Estimated by a model fitted to DFT

estimated r2SCAN+rVV10 gives hexagonal WN(10-10) grown on rhombohedral Pt2Te3(0001) a work of separation of 0.51 J/m². estimated r2SCAN+rVV10 gives face-centered cubic Pb(100) grown on half-Heusler NbFeSb(110) (remark: this method failed a lab check: work of separation) a work of separation of 1.71 J/m². estimated r2SCAN+rVV10 predicts that Fd-3m LuIr2(100) on Fd-3m LaNi2(100) has a work of separation of 4.53 J/m². estimated r2SCAN+rVV10 gives cubic Li2S(110) grown on layered hexagonal MgMoN2(10-12) a work of separation of 1 J/m². estimated r2SCAN+rVV10 predicts that body-centered cubic Na(110) grown on tetragonal Pt2Si(100) has a work of separation of 2 J/m². estimated r2SCAN+rVV10 gives orthorhombic HfSi(210) grown on rhombohedral MgTiO3(01-12) (remark: this method failed a lab check: work of separation) a work of separation of 1.81 J/m². estimated r2SCAN+rVV10 predicts that Ca(111)/SiO2(110) (rutile type) (remark: this method failed a lab check: a work of adhesion's change between two substrates) has a work of separation of 1.64 J/m². estimated r2SCAN+rVV10 gives Fm-3m Ar(100) on Pm-3m RbGeI3(100) a work of separation of 0.11 J/m². estimated r2SCAN+rVV10 predicts that body-centered cubic Mo(110) grown on rhombohedral RbNdSe2(10-11) (remark: this method failed a lab check: work of separation) has a work of separation of 1.3 J/m². estimated r2SCAN+rVV10 predicts that L12 TmIn3(100) grown on orthorhombic Ag2BaSnS4(001) (remark: this method failed a lab check: work of separation) has a work of separation of 1.19 J/m². estimated r2SCAN+rVV10 predicts that trigonal SiTe2(0001) grown on rhombohedral ZnTiO3(0001) (remark: this method failed a lab check: work of separation) has a work of separation of 0.44 J/m². estimated r2SCAN+rVV10 gives orthorhombic YGe3(010) grown on layered perovskite Ca3Ti2O7(100) (remark: this method failed a lab check: work of separation) a work of separation of 2.18 J/m². estimated r2SCAN+rVV10 gives rhombohedral Bi2GeTe4(0001) grown on orthorhombic KCuO2(010) a work of separation of 0.15 J/m². estimated r2SCAN+rVV10 gives Cu(001)/fluorite-structured CoSi2(110) (remark: this method has passed no lab check, and failed one on pairs that react) a work of separation of 3.26 J/m². estimated r2SCAN+rVV10 predicts that Pm-3m VTc(100) on P63mc AlN(10-10) (remark: this method failed a lab check: work of separation) has a work of separation of 2.77 J/m². estimated r2SCAN+rVV10 gives Pm-3m VRh3(110) on Ia-3 Lu2O3(110) (remark: this method failed a lab check: work of separation) a work of separation of 2.64 J/m². estimated r2SCAN+rVV10 gives Pm-3n V3Sn(100) on P4132 Ta3Al2C(100) a work of separation of 4.79 J/m². estimated r2SCAN+rVV10 gives orthorhombic LaGaO3(001) grown on orthorhombic LaRhO3(001) a work of separation of 3.27 J/m². estimated r2SCAN+rVV10 gives Zr(0001)/O-terminated delafossite-structured PtCoO2(01−11) (remark: this method has passed no lab check, and failed one on pairs that react) a work of separation of 4.93 J/m². estimated r2SCAN+rVV10 gives P-6m2 WN(0001) on Pm-3m Ni3Si(110) a work of separation of 6.16 J/m². estimated r2SCAN+rVV10 gives L12 ThRh3(111) grown on rhombohedral CaPdF6(01-12) (remark: this method failed a lab check: work of separation) a work of separation of 3.69 J/m². estimated r2SCAN+rVV10 gives body-centered cubic Na(110) grown on orthorhombic ZrPtGe(100) a work of separation of 1.62 J/m². estimated r2SCAN+rVV10 gives A15 Nb3Au(100) grown on body-centered cubic Na(100) a work of separation of 1.42 J/m². estimated r2SCAN+rVV10 predicts that cubic Mo3Si(100) grown on orthorhombic MgGeN2(100) (remark: this method failed a lab check: work of separation) has a work of separation of 2.38 J/m². estimated r2SCAN+rVV10 predicts that Pm-3m ErMg(111) on I4/mmm Y2BiO2(001) has a work of separation of 2.53 J/m². estimated r2SCAN+rVV10 predicts that cubic V3Sb(100) grown on MoSi2-type OsAl2(001) (remark: this method failed a lab check: work of separation) has a work of separation of 3.27 J/m². estimated r2SCAN+rVV10 predicts that H-phase Ti2AlN(0001) grown on β-ZrMo2O8(20-1) (remark: this method failed a lab check: work of separation) has a work of separation of 4.52 J/m². estimated r2SCAN+rVV10 gives cubic PdCu3(110) grown on orthorhombic RbO(011) (remark: this method failed a lab check: work of separation) a work of separation of 0.61 J/m². estimated r2SCAN+rVV10 predicts that monoclinic TaSb2(10-1) grown on rhombohedral Bi3Se4(0001) has a work of separation of 0.69 J/m². estimated r2SCAN+rVV10 predicts that Ni(111)/antifluorite-structured Na2O(111) (remark: this method failed a lab check: a work of adhesion's change between two substrates) has a work of separation of 0.64 J/m². estimated r2SCAN+rVV10 predicts that hexagonal Nb3Se4(10-10) grown on K2NiF4-type Ba2ZrS4(001) (remark: this method failed a lab check: work of separation) has a work of separation of 0.93 J/m². estimated r2SCAN+rVV10 predicts that hexagonal BaAgP(0001) grown on monoclinic Te2O5(100) has a work of separation of 2.26 J/m².